Surrogate-model predictions

cubic hafnium carbide (100)/orthorhombic titanium monosilicide (001) was studied in ML-estimated r²SCAN+rVV10, where its work of interfacial separation equals 2.4 J/m^2.